Learned estimates of DFT results for materials that may not exist:

compound & space group & system & functional & remark & result \\
\hline
CdSe/Al0.125Ga0.875As0.25P0.75 on GaAs(110) & - & - & ML-HSE06 with spin–orbit coupling & this method failed a lab check & hole barrier from the first layer into the second -0.22 eV \\
CuNbSe2 & P21/m & - & ML-r²SCAN & - & bulk modulus 87 GPa \\
amorphous H46Si45Ca9 oxide & - & - & ML-r2SCAN+rVV10 & a learned potential made the glass & formation energy -2.62 eV/atom \\
Ag2Y4Se3S4 & R-3m, #166 & - & ML-HSE06 & - & estimated band gap 2.65 eV \\
solid solution of hydrogen in gold at a temperature of 450 K & - & - & ML-r²SCAN & - & free energy of segregation to grain boundaries -0.15 eV \\
amorphous Ge48As28Te24 & - & - & ML-r2SCAN+rVV10 & a learned potential made the glass & Young's modulus 40.2 GPa \\
Ga2ZnSiN4 & I-42m, #121 & - & ML-r2SCAN+rVV10 & - & hole mass 1.08 m_e \\
copper & Pm-3n, #223 & aluminum dissolved at low concentration & ML-r²SCAN & - & heat of solution from its element -0.61 eV \\
Li2Pt(OH)6·2H2O (010) surface & P21/c, #14 & - & ML-r2SCAN+rVV10 & - & ionization energy 5.20 eV \\
RhSb in contact with diamond(100) & - & - & ML-r2SCAN with HSE06 band edges & this method failed a lab check & electron barrier 4.45 eV \\
Ni16Na15Y & Fm-3m, #225 & - & ML-r²SCAN & - & estimated band gap 0.00 eV \\
magnesium carbonate & Cmcm, #63 & O-site Ag, in the growth that favours it most & ML-r2SCAN with HSE06 band edges & further charges may be stable & formation energy with Fermi level in mid gap 4.54 eV \\